Q: What does ML-r2SCAN+rVV10 give for amorphous Ge32In9Se50Te9 (remark: a learned potential made the glass)?
A: The ΔEf is -0.22 eV atom⁻¹.

Task: estimate the ML-r²SCAN result for the (100) surface of Pb15SbSe16 [Im-3m].
Answer: surface energy per unit area 0.22 J/m^2

Task: estimate the ML-HSE06 + spin-orbit coupling result for In0.1875Ga0.8125As/GaP0.625Sb0.375 on GaAs(001) (remark: this method failed a lab check).
Answer: electron barrier from In₀.₁₈₇₅Ga₀.₈₁₂₅As into GaP₀.₆₂₅Sb₀.₃₇₅ 0.55 eV

Task: estimate the ML-r2SCAN+U result for MoMgSr₂O₆ double perovskite [P2₁/c].
Answer: me* 1.49 m_0

Q: What does ML-r²SCAN give for HgGeF6 [P-1] (at 300 K)?
A: The lattice contribution to thermal conductivity in the isotopically pure limit is 1.72 W/m·K.

Q: What does ML-r²SCAN give for a neutral vacant Ge site (Va_Ge) in SnGeO [P6₃mc] (in the germanium-rich limit)?
A: The formation energy E_f is 1.21 eV.

Task: estimate the ML-HSE result for melt-quenched amorphous Si₁₉.₂Y₁₃.₄Al₃.₆O₆₃.₈ (remark: a learned potential made the glass).
Answer: estimated Eg (with band tails) 5.75 eV

Task: estimate the ML-r2SCAN+rVV10 with HSE06 band edges result for the hexagonal Co(0001)/NaNO₃(0001) contact (remark: this method failed a lab check).
Answer: barrier height ΦBn 1.35 eV